| Compound | Space group | Method | Remark | Highest zone-center phonon [cm⁻¹] |
|---|---|---|---|---|
| CuAlTeS | I2₁2₁2₁ | ML-r2SCAN+rVV10 | without LO-TO splitting | 403 |